compound; space group; system; method; remark; result
Sr2La6Cu3TiO16; Cmmm; (100) surface; ML-r2SCAN meta-GGA; -; adsorption energy of F by r2SCAN -0.49 eV
amorphous Al0.5Sm0.5O1.09N0.27 on monolayer WS2; -; -; ML-r²SCAN with hybrid band edges; "a learned potential made the glass; this method failed a lab check; 4f levels left out"; electron barrier 2.54 eV
CaGa2SiGe3As10; R3; interstitial As; ML-HSE06 hybrid DFT; further charges may be stable; transition level above valence band (0/-1) 0.57 eV
TiSbCO5; Cmce; -; ML-r²SCAN+U; -; mean linear thermal expansion at 300 K 8.6 ppm/K
Ca4GeP4; P42/nmc; V on Ge's site, in the growth that favours it most; ML-r²SCAN with HSE06 band edges; further charges may be stable; formation energy with Fermi level in mid gap 0.35 eV
BaZr4O9; Pmmn; -; ML-r2SCAN meta-GGA; -; mean lattice thermal conductivity with one isotope of each element at 300 K by the Boltzmann equation in r2SCAN 2.85 W/(m K)
Li3PO4 (010)–Tl (0001) interface; -; -; ML-r²SCAN+rVV10 with HSE06 band edges; -; electron barrier 4.08 eV
film of TiSi2 (001) [Cmcm] on AlInN2 (100) [wurtzite (11-20)]; -; -; ML-r²SCAN+rVV10; this method failed a lab check; work of separation 2.27 J/m²
ZrZn2/Ge (111); -; -; ML-r2SCAN meta-GGA; -; interface energy 0.20 J/m²
Ti2In5/In2AsP (001); -; -; ML-r²SCAN with HSE06 band edges; this method failed a lab check; electron barrier -0.08 eV
Be2Sn2As3N; C2; Si atom occupying a N lattice site; ML-HSE06 hybrid DFT; further charges may be stable; transition level above valence band (+1/0) 0.32 eV
TiSi2Se3; Imm2; neutral vacant Se site, under selenium-rich conditions; ML-r2SCAN meta-GGA; -; formation energy 2.58 eV